Estimates, from a fitted model

ML-estimated melting point [K]
SnCl4 290
KFe2Br7 600
CrNa(PS3)2 1006
GaCuP2Se6 863
K0.5Cs0.5Cl 924
Au3Br5C4Pr6 1383
K2Ni 577
CsF3H2 353